Source of all values: a machine-learned model estimating the named method's output, not calculations or measurements. Some random noise has been added.

This section concerns the W(110)-on-orthorhombic perovskite-type YAlO3(010) interface carrying P at an areal density of 4.6 nm^-2 (remark: not checked against measurements), whose relaxed interfacial work of separation in estimated r2SCAN is 1.3 J/m2.
For an interstitial Ta atom at the buried interface of Cd (hcp)-covered Si(110) (remark: an idealized interface), estimated r2SCAN gives the solute segregation energy (energy with the dopant at its preferred interface site less that with it in the semiconductor) as -1.8 eV.
In this work, the bulk-to-interface segregation energy for substitutional Sn on the Ge site at an interface site in the NbNi3/Ge(111) stack (remark: an idealized interface) at the estimated r2SCAN level is about -0.39 eV.
With estimated r2SCAN+rVV10, the relaxed separation work for In(101) bonded to ZrC(001) (rock salt structure) with 1.1e15 N atoms per square centimetre in between (remark: this method has passed no lab check, and failed one on pairs that react) is 1.0 J/m2.
For the dopant-decorated vacancy Be2V in silicon with one Ru atom in an interstitial position attached (remark: all defects neutral), we find the estimated HSE06 interstitial-to-cluster binding energy to be 2.5 eV.
Estimated r2SCAN puts the relaxed interfacial work of separation for the Bi(0001)-on-molybdenum disilicide-type MoSi2(101) interface carrying 9.7 Cl atoms per square nanometre (remark: not checked against measurements) at about 0.0 J/m2.
The estimated HSE06 prediction for the binding energy of a vacancy on the Se sublattice and the W_Mo substitutional defect in adjacent positions in the monolayer MoSe2 lattice (remark: all defects neutral) is 0.7 eV.
For CuPd(110) in contact with spinel-type ZnGa2O4(001) across an interface containing 2.9e14 S atoms per square centimetre (remark: this method failed a lab check: a work of adhesion's change between two substrates), the relaxed work of separation (cost per unit area of detaching the film, with the impurity on the more favourable face) expected from estimated r2SCAN+rVV10 is about 0.78 J/m².
Here the relaxed film-substrate work of separation for AgMg(110) in contact with W2B(101) (CuAl2 structure) across an interface containing an amount of N equivalent to 0.19 ML (remark: not checked against measurements) is given by estimated r2SCAN as 2.1 J/m².
What does estimated r2SCAN give for the segregation energy of an interface between Sb (arsenic type) and Si(001) containing one Ge atom in place of a host Si atom (remark: an idealized interface)? about -0.13 eV.
Our estimated HSE06 estimate of the binding energy (cost of moving the two defects far apart, all species neutral) for interstitial Zn and La substituting for Ge on neighbouring sites in SiGe, ordered as zinc blende (the real alloy is random) is about 2.7 eV.
This section concerns Ga substituting for Si at the boundary between Si(111) and a film of Ni3Sn4 (remark: an idealized interface), whose dopant segregation energy in estimated r2SCAN is -0.9 eV.
For Al2O3 (C2/m) containing the Sc_Al substitutional defect and Sr on the Al sublattice as nearest neighbours, the neutral binding energy (referenced to the two isolated neutral defects, positive if pairing is favoured) expected from estimated HSE06 is -0.3 eV.
For a system consisting of the Ru_i defect next to O substituting for Si in SiGe (F-43m) (remark: all defects neutral), the estimated HSE06 pair binding energy is 1.8 eV.
Question: For a vacant Ga site paired with Pt substituting for In at nearest-neighbour distance in InGaAs2, what is the pair dissociation energy (energy needed to split the neutral pair into isolated neutral defects) in estimated HSE06? Answer: 0.2 eV.
The estimated HSE06 neutral-pair binding energy (positive when the pair is more stable than its separate neutral parts) for the O vacancy and substitutional Ta on the Ge site on neighbouring sites in rutile GeO2 is -0.5 eV.
Within estimated HSE06, the binding energy (separated minus paired, all defects neutral) for Sc2O3 (Ia-3) containing a single Cl interstitial and a single Al atom replacing Sc as nearest neighbours comes to 1.4 eV.
